According to ML-hybrid DFT (HSE06), monoclinic CrMnCo₄ [C2/m] has an estimated electronic band gap of 0.0 eV.